About these data: all values are estimated by a machine-learned model of the named method and are neither calculated nor measured. Some random noise has been added.

When Au (111) deposited over 9.6 atoms/nm² of nitrogen on La2O3 (0001) (remark: this method failed a lab check: a work of adhesion's change between two substrates) is treated with surrogate r2SCAN+rVV10, the relaxed work of separation (cost per unit area of detaching the film, with the impurity on the more favourable face) is 0.3 J m⁻².
In this work, the work of separation (relaxed separated slabs minus the joined interface, per unit area, with the impurity on its preferred side) for the Ag (111)/Si-terminated V3Si (111) interface after the addition of 10.6 atoms of chlorine per square nanometre (remark: this method has passed no lab check, and failed one on pairs that react) at the surrogate r2SCAN+rVV10 level is 0.6 J m⁻².
Turning to a single titanium interstitial at the buried interface of Zr3Au (relaxed from COD 1510331)-covered Si (110) (remark: an idealized interface), the surrogate r2SCAN meta-GGA dopant segregation energy amounts to about -2.3 eV.
Within the surrogate r2SCAN meta-GGA approximation, the work of separation (relaxed, with the impurity staying on whichever surface gives the lower energy) for the Na (110)/N-terminated tungsten carbide-type TaN (0001) interface after the addition of 4.5 atoms of hydrogen per square nanometre (remark: not checked against measurements) takes the value 1.5 J m⁻².
